Machine-learning estimates, not calculations

* P2/c ScNbO4(010) on Pna21 CdP2(010): ML-predicted r2SCAN+rVV10 work of separation 0.6 J/m²
* tetragonal Ca4As2O(001) on top of rhombohedral YOF(0001): ML-predicted r2SCAN+rVV10 work of separation 0.47 J/m²
* hexagonal ScB2(11-20) on top of orthorhombic Ba2ZnAs2(010): ML-predicted r2SCAN+rVV10 (remark: this method failed a lab check: work of separation) work of separation 1.22 J/m²
* fcc Co(111) on top of orthorhombic Cs2P3(111): ML-predicted r2SCAN+rVV10 (remark: this method failed a lab check: work of separation) work of separation 1.35 J/m²
* hexagonal La(0001) on top of trigonal Hf2N2S(0001): ML-predicted r2SCAN+rVV10 (remark: this method failed a lab check: work of separation) work of separation 2.71 J/m²
* MAX-phase Ti2AlN(0001) on top of fcc Pd(110): ML-predicted r2SCAN+rVV10 work of separation 5.39 J/m²
* cubic ZrN(100) on top of tetragonal SrHCl(001): ML-predicted r2SCAN+rVV10 (remark: this method failed a lab check: work of separation) work of separation 0.44 J/m²
* A15 Nb3Au(100) on top of delafossite PtCoO2(0001): ML-predicted r2SCAN+rVV10 work of separation 5.89 J/m²
* monoclinic NbAs2(20-1) on top of tetragonal ZrSiS(001): ML-predicted r2SCAN+rVV10 work of separation 0.9 J/m²
* α-Ti3SiC2(0001) on top of trigonal Li2CeP2(0001): ML-predicted r2SCAN+rVV10 (remark: this method failed a lab check: work of separation) work of separation 2.4 J/m²
* cubic LaH2(111) on top of cubic BAs(110): ML-predicted r2SCAN+rVV10 (remark: this method failed a lab check: work of separation) work of separation 1.74 J/m²
* interface between Zr(0001) and Pt-terminated delafossite-type PtCoO2(0001): ML-predicted r2SCAN+rVV10 (remark: this method has passed no lab check, and failed one on pairs that react) work of separation 6.91 J/m²
* hexagonal Zr5Al3C(10-10) on top of hexagonal YGa2(10-11): ML-predicted r2SCAN+rVV10 work of separation 2.39 J/m²
* interface between Au(001) and fluorite-type CaF2(110): ML-predicted r2SCAN+rVV10 (remark: this method failed a lab check: a work of adhesion's change between two substrates) work of separation 0.53 J/m²
* cubic YSb(100) on top of cubic Xe(111): ML-predicted r2SCAN+rVV10 (remark: this method failed a lab check: work of separation) work of separation 0.17 J/m²
* interface between Rh(111) and MnP-type NiSi(011): ML-predicted r2SCAN+rVV10 (remark: this method has passed no lab check, and failed one on pairs that react) work of separation 4.38 J/m²
* tetragonal HfO2(101) on top of rhombohedral CrBr3(0001): ML-predicted r2SCAN+rVV10 work of separation 0.34 J/m²
* cubic PdCu3(100) on top of tetragonal PdHg(110): ML-predicted r2SCAN+rVV10 work of separation 2.74 J/m²
* hexagonal LaGa2(10-12) on top of antifluorite Rh2P(100): ML-predicted r2SCAN+rVV10 work of separation 3.67 J/m²
* monoclinic Pt3Si(10-1) on top of tetragonal CoPt(001): ML-predicted r2SCAN+rVV10 work of separation 3.68 J/m²
* 413 MAX phase AlTi4N3(0001) on top of rhombohedral CaCO3(0001): ML-predicted r2SCAN+rVV10 (remark: this method failed a lab check: work of separation) work of separation 1.68 J/m²
* fcc Au(110) on top of tetragonal TiAl(001): ML-predicted r2SCAN+rVV10 work of separation 4.35 J/m²
* tetragonal Nb3B2(111) on top of orthorhombic Cu2GeTe3(010): ML-predicted r2SCAN+rVV10 work of separation 2.48 J/m²
* tetragonal Sn(101) on top of monoclinic ZnWO4(110): ML-predicted r2SCAN+rVV10 (remark: this method failed a lab check: work of separation) work of separation 0.69 J/m²